Properties predicted by machine learning for real and hypothetical materials (not first-principles results)

| Formula | Space group | Case | Functional | Result |
|---|---|---|---|---|
| Cu2ZnGeTe2Se2 | R3m | neutral Te vacancy, Te-rich | ML-r²SCAN | E_f 1.51 eV |
| hexagonal In9Ga11Cu6Pd6 | P-62m | - | ML-r²SCAN | shear elastic modulus 35.0 GPa |